# Approximate values from a learned model for materials that may not exist (not calculations)

TiB contact to GaN(000-1)
functional: ML-r2SCAN meta-GGA
interfacial energy: -0.08 J/m^2

Ni3Sn4 contact to N-terminated diamond(111)
functional: ML-r2SCAN meta-GGA
interfacial energy: 4.39 J/m^2

NiZn contact to SiGe(001)
functional: ML-r2SCAN meta-GGA
interfacial energy: 0.52 J/m^2

Tm contact to c-BN(001)
functional: ML-r2SCAN meta-GGA
interfacial energy: 0.64 J/m^2

YRh2 contact to GaN(0001)
functional: ML-r2SCAN meta-GGA
interfacial energy: 0.97 J/m^2

ScNiGa2 on ZnO(000-1)
functional: ML-r2SCAN meta-GGA
interfacial energy: -3.28 J/m^2

Zr2Rh contact to N-terminated diamond(001)
functional: ML-r2SCAN meta-GGA
interfacial energy: 1.27 J/m^2

YCu2 on β-Ga2O3(001)
functional: ML-r2SCAN meta-GGA
interfacial energy: -3.19 J/m^2

Hf3Si2 contact to GaN(000-1)
functional: ML-r2SCAN meta-GGA
interfacial energy: 0.03 J/m^2

Ta contact to AlGaN2(0001)
functional: ML-r2SCAN meta-GGA
interfacial energy: -0.40 J/m^2

ZrCr2 contact to InP(110)
functional: ML-r2SCAN meta-GGA
interfacial energy: -0.45 J/m^2

Nb3Te contact to β-Ga2O3(100)
functional: ML-r2SCAN meta-GGA
interfacial energy: -0.72 J/m^2